However they are worded, all statements below give machine-learned estimates of the named method's results, not calculations or measurements. Some random noise has been added.

The ML-estimated hybrid DFT (HSE06) interstitial-to-cluster binding energy for the defect in elemental silicon made by adding interstitial iron to a cluster of one N substituted next to a vacancy (remark: all defects neutral) is 3.54 eV.
Note on Ta$_{Ge}$–Na$_{i}$ in zincblende SiGe (chemically ordered alloy): binding energy (positive if they attract) (between neutral defects) with ML-estimated hybrid DFT (HSE06) is 0.83 eV.
Property: binding energy (positive if they attract) (between neutral defects); system: B at an interstitial site next to an O substitutional on Ge in zinc-blende Si₀.₅Ge₀.₅ (#216, atomically ordered alloy); ML-estimated hybrid DFT (HSE06) value: about 4.1 eV.
Within ML-estimated hybrid DFT (HSE06), the capture energy (drop in energy on adding one neutral interstitial to the neutral cluster) for the defect in diamond-cubic Ge (Fd-3m) made by adding a single ruthenium interstitial to the In3V complex comes to 1.9 eV.
The ML-estimated hybrid DFT (HSE06) value of the trapping energy (energy released when the neutral cluster binds one more neutral interstitial) for the complex formed when titanium at an interstitial site joins a single PV defect in elemental silicon-I is 3.1 eV.
Turning to the Ru$_\text{i}$-Li$_\text{Si}$ complex in zincblende SiGe (chemically ordered alloy), the ML-estimated hybrid DFT (HSE06) complex binding energy for neutral defects (positive means attraction) amounts to 2.5 eV.
For Ta on Ge's site next to Ta on Si's site in zinc-blende SiGe (F-43m, an ordered alloy), the pairing energy (neutral pair from neutral constituents, isolated defects minus complex) expected from ML-estimated hybrid DFT (HSE06) is about 1.6 eV.
Our ML-estimated hybrid DFT (HSE06) estimate of the trap binding energy (last interstitial only, all species neutral, positive if trapped) for an extra tungsten atom between lattice sites added to a vacancy whose nearest neighbours include two As in α-germanium is 2.9 eV.
ML-estimated hybrid DFT (HSE06) | the C–Ni complex (C_{Ge}–Ni_{Ge}) in Ge | binding energy of the complex for neutral pair from neutral constituents (isolated defects minus complex) | 0.4 eV
The value we adopt for the ML-estimated hybrid DFT (HSE06) E$_b$ for neutral defects (> 0 is attractive) of a complex of Si-site vanadium and Ge-site Br in zinc-blende Si$_{0.5}$Ge$_{0.5}$ (F$\bar{4}$3m, no. 216, alloy in an ordered configuration) is 2.0 eV.
For a complex of Fe on the Si site and Sc on the Si site in zinc blende Si0.5Ge0.5 (ordered alloy structure), ML-estimated hybrid DFT (HSE06) gives the pair binding energy (positive means attraction) for neutral pair from neutral constituents as 0.62 eV.
This section concerns the defect in diamond-cubic Ge made by adding the Ti_i defect to a vacancy with two Zn on neighbouring lattice sites, whose sequential binding energy (energy with which the preformed neutral cluster holds one further neutral interstitial) in ML-estimated hybrid DFT (HSE06) is 2.38 eV.
Within the ML-estimated hybrid DFT (HSE06) approximation, the interstitial trapping energy (energy before capture minus energy after, neutral charge states throughout) for a monovacancy with three Ga substituted in its first shell in diamond cubic Si (Fd-3m) after capturing the Cl_i defect takes the value about 5.07 eV.
For the complex formed when the Mn_i defect joins a cluster of three B substituted next to a vacancy in diamond cubic Si (Fd-3m), the interstitial trapping energy (energy before capture minus energy after, neutral charge states throughout) at the ML-estimated hybrid DFT (HSE06) level of theory is about 3.39 eV.
Density functional theory with ML-estimated hybrid DFT (HSE06) puts the E$_{bind}$ (positive = bound) for neutral defects for interstitial F next to interstitial Fe in zinc-blende SiGe (F-43m, an ordered alloy) at 0.8 eV.
